fwiw the ML-estimated average volume per atom of the magnesium uranium nickel oxide MgU₂Ni₂O₂₃ is 16.12 Å³/atom
fwiw the ML-estimated formation enthalpy of the protactinium iodide PaI₅ is -1.13 eV/atom